Values estimated by a neural network for possibly hypothetical materials (not simulated directly):

* tetragonal BaMn<sub>2</sub>P<sub>2</sub> (#139): ML-r²SCAN predicted gap slope with log volume 2.53 eV